cubic BeFe<sub>4</sub>Nb (space group F-43m) was studied in ML-DFT (r2SCAN), where its formation enthalpy equals -0.02 eV per atom. triclinic C<sub>16</sub>H<sub>24</sub>B<sub>2</sub>P<sub>2</sub> (space group P-1) was studied in ML-r2SCAN+rVV10, where its predicted E<sub>g</sub> equals 4.14 eV. the orthorhombic PdZr<sub>4</sub>C<sub>2</sub>(011) surface (space group Cmcm) was studied in ML-DFT (r2SCAN), where its work function φ equals 3.46 eV. Within ML-DFT (r2SCAN), monoclinic Mn<sub>6</sub>Ni<sub>2</sub>TcV<sub>5</sub> (space group Cm) is found to have a formation enthalpy of -0.14 eV per atom. The oxygen vacancy in rhombohedral copper(I) gallium oxide (space group R-3m) was studied in ML-r2SCAN with HSE06 band edges (remark: further charges may be stable), where its donor level (+/0) above E<sub>v</sub> equals 0.72 eV. Within ML-DFT (r2SCAN), tetragonal AgYbF<sub>4</sub> (space group I4/mcm) is found to have an effective hole mass of 11.3 m_0. amorphous tin indium phosphorus oxide (In/(Sn+In+P) = 0.39, P/(Sn+In+P) = 0.11) was studied in ML-DFT (r2SCAN) (remark: a learned potential made the glass), where its static dielectric constant ε<sub>0</sub> equals 14.0. Within ML-r2SCAN+rVV10, amorphous aluminum germanium indium zinc oxide (Ge/(Al+Ge+In+Zn) = 0.27, In/(Al+Ge+In+Zn) = 0.27, Zn/(Al+Ge+In+Zn) = 0.12) (remark: a learned potential made the glass) is found to have a modulus of elasticity of 106 GPa. Within ML-DFT (r2SCAN), crystalline WC on amorphous SiO2 (remark: a learned potential made the glass; this method failed a lab check) is found to have an effective work function (EWF) of 4.24 eV. tetragonal AlTaFe<sub>2</sub> (space group I4/mmm) was studied in ML-DFT (r2SCAN), where its bulk modulus B<sub>0</sub> equals 241 GPa. a LiGa(110)/GeSe(100) Schottky contact was studied in ML-r2SCAN+rVV10 with HSE06 band edges (remark: this method failed a lab check), where its electron barrier height equals 0.52 eV. Within ML-DFT (r2SCAN), the neutral oxygen vacancy in monoclinic Ga<sub>2</sub>Cu<sub>4</sub>P<sub>2</sub>RhO<sub>12</sub> (space group C2/c) (at the O-rich extreme) is found to have a formation enthalpy of 3.48 eV.